Machine-learning estimates, not calculations

{"formula": "fcc Au(111) on orthorhombic LaRh(010)", "xc": "surrogate r2SCAN+rVV10", "work of separation (WoS) [J/m²]": 2.26}
{"formula": "orthorhombic VB(010) on cubic ZrO2(111)", "xc": "surrogate r2SCAN+rVV10", "remark": "this method failed a lab check: work of separation", "work of separation (WoS) [J/m²]": 2.55}
{"formula": "P6/mmm TiB2(0001) on P-43m Cu3TaS4(110)", "xc": "surrogate r2SCAN+rVV10", "remark": "this method failed a lab check: work of separation", "work of separation (WoS) [J/m²]": 2.84}
{"formula": "cubic Ir3Ge7(100) on cubic SrTiO3(100)", "xc": "surrogate r2SCAN+rVV10", "remark": "this method failed a lab check: work of separation", "work of separation (WoS) [J/m²]": 0.98}
{"formula": "hexagonal WC(11-20) on CaCu5-type ThIr5(10-10)", "xc": "surrogate r2SCAN+rVV10", "work of separation (WoS) [J/m²]": 5.49}
{"formula": "orthorhombic BiTi8O7(010) on rhombohedral RbDyS2(10-14)", "xc": "surrogate r2SCAN+rVV10", "remark": "this method failed a lab check: work of separation", "work of separation (WoS) [J/m²]": 1.09}
{"formula": "cubic Ge(100) on tetragonal AgGaS2(101)", "xc": "surrogate r2SCAN+rVV10", "work of separation (WoS) [J/m²]": 1}
{"formula": "cubic YP(100) on tetragonal Mn2Au(001)", "xc": "surrogate r2SCAN+rVV10", "work of separation (WoS) [J/m²]": 1.86}
{"formula": "tetragonal Zr9S2(001) on monoclinic ZnWO4(010)", "xc": "surrogate r2SCAN+rVV10", "remark": "this method failed a lab check: work of separation", "work of separation (WoS) [J/m²]": 2.64}
{"formula": "orthorhombic SrSn(010) on cubic ScB12(111)", "xc": "surrogate r2SCAN+rVV10", "work of separation (WoS) [J/m²]": 2.17}
{"formula": "hexagonal Mg(0001) on tetragonal Sn(101)", "xc": "surrogate r2SCAN+rVV10", "work of separation (WoS) [J/m²]": 1.21}
{"formula": "L21 Co2FeAl(111) on L12 VIr3(111)", "xc": "surrogate r2SCAN+rVV10", "work of separation (WoS) [J/m²]": 4.62}